Predictions of a model fitted to DFT for real and hypothetical materials.

[ML-DFT (r2SCAN)] Si6Fe25Te27 (P-4m2), point defect V_Fe⁰, Fe-rich conditions: net magnetic moment change Δμ = 2.13 Bohr magnetons
[ML-DFT (r2SCAN)] Rh5Se4 (P21/c), neutral Se vacancy, Se-rich: net magnetic moment change Δμ = 0.00 Bohr magnetons
[ML-DFT (r2SCAN)] BiZn2NO6 (P-1), point defect V_N⁰, N-rich conditions: net magnetic moment change Δμ = 1.05 Bohr magnetons
[ML-DFT (r2SCAN)] CoPtSi (Pnma), point defect V_Pt⁰, Pt-rich conditions: net magnetic moment change Δμ = 0.03 Bohr magnetons
[ML-DFT (r2SCAN)] Al21In3Ga8S48 (P6322), neutral Ga vacancy, Ga-rich: net magnetic moment change Δμ = 1.05 Bohr magnetons
[ML-DFT (r2SCAN)] YNa3Se4 (Pm-3n), point defect V_Y⁰, Y-rich conditions: net magnetic moment change Δμ = 0.29 Bohr magnetons
[ML-r2SCAN+rVV10] ordered WSe1.5S0.5 (P3m1), point defect V_W⁰, W-rich conditions: net magnetic moment change Δμ = 0.01 Bohr magnetons
[ML-DFT (r2SCAN)] IrFe2C4 (Immm), point defect V_Fe⁰, Fe-rich conditions: net magnetic moment change Δμ = 2.32 Bohr magnetons
[ML-DFT (r2SCAN)] Ca4MgGa5 (P4/mmm), point defect V_Mg⁰, Mg-rich conditions: net magnetic moment change Δμ = 0.00 Bohr magnetons
[ML-DFT (r2SCAN)] CdCuSF (P4/nmm), point defect V_S⁰, S-rich conditions: net magnetic moment change Δμ = 0.00 Bohr magnetons
[ML-DFT (r2SCAN)] NiSc4N2S (P-6m2), point defect V_Sc⁰, Sc-rich conditions: net magnetic moment change Δμ = 0.00 Bohr magnetons
[ML-DFT (r2SCAN)] beta-Ta2N, point defect V_Ta⁰, Ta-rich conditions: net magnetic moment change Δμ = 0.00 Bohr magnetons
[ML-DFT (r2SCAN)] Ba2WO3F4 (Cc), point defect V_F⁰, F-rich conditions: net magnetic moment change Δμ = 0.96 Bohr magnetons
[ML-r2SCAN+rVV10] Y4Se7 (P-42m), point defect V_Y⁰, Y-rich conditions: net magnetic moment change Δμ = 0.00 Bohr magnetons
[ML-DFT (r2SCAN)] Sn2TiAl (Fm-3m), point defect V_Sn⁰, Sn-rich conditions: net magnetic moment change Δμ = 0.00 Bohr magnetons
[ML-DFT (r2SCAN)] Ba3SiO (Imma), point defect V_Ba⁰, Ba-rich conditions: net magnetic moment change Δμ = 0.00 Bohr magnetons
[ML-DFT (r2SCAN)] Ca3Zr2O7 (Cmc21), point defect V_Zr⁰, Zr-rich conditions: net magnetic moment change Δμ = 0.11 Bohr magnetons
[ML-DFT (r2SCAN)] FeHf3 (I4/mmm), point defect V_Fe⁰, Fe-rich conditions: net magnetic moment change Δμ = 0.70 Bohr magnetons
[ML-r2SCAN+U] RaYMn2O5 (P4/nmm), point defect V_Mn⁰, Mn-rich conditions: net magnetic moment change Δμ = 4.84 Bohr magnetons
[ML-r2SCAN+U] Ca3ThAl2F18 (Cm), point defect V_Ca⁰, Ca-rich conditions: net magnetic moment change Δμ = -0.17 Bohr magnetons
[ML-DFT (r2SCAN)] TiNb2C2 (R-3m), point defect V_C⁰, C-rich conditions: net magnetic moment change Δμ = 0.00 Bohr magnetons
[ML-DFT (r2SCAN)] SrCaAuN (Cmcm), neutral N vacancy, N-rich: net magnetic moment change Δμ = 0.01 Bohr magnetons
[ML-r2SCAN+U] MgNi4O8 (R-3m), point defect V_Mg⁰, Mg-rich conditions: net magnetic moment change Δμ = -0.02 Bohr magnetons
[ML-r2SCAN+rVV10] Ga2PoS2 (I41md), point defect V_Po⁰, Po-rich conditions: net magnetic moment change Δμ = 0.00 Bohr magnetons
[ML-DFT (r2SCAN)] SrZn2In3 (C2/m), point defect V_Zn⁰, Zn-rich conditions: net magnetic moment change Δμ = 0.00 Bohr magnetons
[ML-DFT (r2SCAN)] Al4BCP (Imma), point defect V_C⁰, C-rich conditions: net magnetic moment change Δμ = 0.01 Bohr magnetons
[ML-DFT (r2SCAN)] CoV2Mn4 (I4/mmm), point defect v_Co⁰, Co-rich conditions: net magnetic moment change Δμ = -1.38 Bohr magnetons
[ML-DFT (r2SCAN)] Pt3Si (I4/mcm), point defect V_Pt⁰, Pt-rich conditions: net magnetic moment change Δμ = 0.00 Bohr magnetons
[ML-DFT (r2SCAN)] NaRhO2 (R-3m), point defect V_Rh⁰, Rh-rich conditions: net magnetic moment change Δμ = 2.54 Bohr magnetons
[ML-r2SCAN+rVV10] SnSe2 (Fdd2), point defect V_Sn⁰, Sn-rich conditions: net magnetic moment change Δμ = -0.01 Bohr magnetons
[ML-r2SCAN+rVV10] Ba6Sr4Te5O5 (I-4), neutral O vacancy, O-rich: net magnetic moment change Δμ = 0.01 Bohr magnetons
[ML-DFT (r2SCAN)] Al3Ga3Ru2 (Cc), neutral Al vacancy, Al-rich: net magnetic moment change Δμ = 0.00 Bohr magnetons